{"formula": "orthorhombic FeAgSeO4", "sg": "Imma", "xc": "ML-r²SCAN+U", "hole effective mass mh* [m0]": 2.94}
{"formula": "triclinic Ru2Sn3Co4Fe3O18", "sg": "P1", "xc": "ML-r²SCAN+U", "hole effective mass mh* [m0]": 5.8}
{"formula": "monoclinic TaWN3O12", "sg": "C2", "xc": "ML-r²SCAN", "hole effective mass mh* [m0]": 13.6}
{"formula": "triclinic Si10H7ClN2O2", "sg": "P-1", "xc": "ML-r²SCAN+rVV10", "hole effective mass mh* [m0]": 1.84}
{"formula": "Ba2ScCl7", "sg": "P21/c", "xc": "ML-r²SCAN+rVV10", "hole effective mass mh* [m0]": 7.5}
{"formula": "tetragonal Sn2Ba3", "sg": "P43212", "xc": "ML-r²SCAN", "hole effective mass mh* [m0]": 1.77}
{"formula": "Cu2O(SeO4)", "sg": "Pnnm", "xc": "ML-r²SCAN", "hole effective mass mh* [m0]": 5.1}
{"formula": "Ba2InPuO6", "sg": "C2/m", "xc": "ML-r²SCAN", "hole effective mass mh* [m0]": 7.3}
{"formula": "monoclinic CdTl3La4PO10", "sg": "P21", "xc": "ML-r²SCAN", "hole effective mass mh* [m0]": 1.45}
{"formula": "monoclinic Zn6Ta4Gd6O25", "sg": "C2/m", "xc": "ML-r²SCAN", "hole effective mass mh* [m0]": 2.57}
{"formula": "monoclinic W2La5O12", "sg": "C2/m", "xc": "ML-r²SCAN", "hole effective mass mh* [m0]": 10.9}
{"formula": "monoclinic Y2ScCs3S6", "sg": "C2/m", "xc": "ML-r²SCAN+rVV10", "hole effective mass mh* [m0]": 0.96}
{"formula": "rhombohedral CoF3", "sg": "R-3c", "xc": "ML-r²SCAN", "hole effective mass mh* [m0]": 10.3}
{"formula": "RbMoO2F3", "sg": "R-3", "xc": "ML-r²SCAN", "hole effective mass mh* [m0]": 13.5}
{"formula": "triclinic Co2Cr3SbP6O24", "sg": "P1", "xc": "ML-r²SCAN+U", "hole effective mass mh* [m0]": 14.6}
{"formula": "tetragonal PbAgKF6", "sg": "P42nm", "xc": "ML-r²SCAN", "hole effective mass mh* [m0]": 5.8}
{"formula": "MnGa2F6", "sg": "C2/c", "xc": "ML-r²SCAN+U", "hole effective mass mh* [m0]": 10.2}
{"formula": "trigonal ScLiTe2", "sg": "P-3m1", "xc": "ML-r²SCAN+rVV10", "hole effective mass mh* [m0]": 0.39}
{"formula": "triclinic Bi8CdCaP4O24", "sg": "P-1", "xc": "ML-r²SCAN", "hole effective mass mh* [m0]": 4.4}
{"formula": "orthorhombic PuNiPb2O8", "sg": "Cmmm", "xc": "ML-r²SCAN+U", "hole effective mass mh* [m0]": 5.2}
{"formula": "triclinic NiNa4TeO6", "sg": "P-1", "xc": "ML-r²SCAN+U", "hole effective mass mh* [m0]": 15.3}
{"formula": "hexagonal AlBeAsTe", "sg": "P63mc", "xc": "ML-HSE06 with spin-orbit coupling where it matters, averaged at 300 K, over all directions", "⟨mh*⟩ (HSE06) [m0]": 0.46}
{"formula": "cubic Na6GeBr8", "sg": "Fm-3m", "xc": "ML-r²SCAN+rVV10", "hole effective mass mh* [m0]": 2.90}
{"formula": "triclinic CrPaLi7O9", "sg": "P-1", "xc": "ML-r²SCAN", "hole effective mass mh* [m0]": 4.0}